Machine-learning estimates, not calculations

P21/m Nb2Se3(10-1) on Pm-3m Ti3InN(110) / surrogate r2SCAN+rVV10 / work of separation W_sep 2.43 J/m2
hexagonal YGa2(0001)/hexagonal Ti(10-10) interface / surrogate r2SCAN+rVV10 / work of separation W_sep 3.31 J/m2
fcc Cu(111)/half-Heusler NdPdBi(110) interface / surrogate r2SCAN+rVV10 (remark: this method failed a lab check: work of separation) / work of separation W_sep 2.08 J/m2
P21/m MoTe2(001) on I4/mcm Zr2Ni(101) / surrogate r2SCAN+rVV10 / work of separation W_sep 1.68 J/m2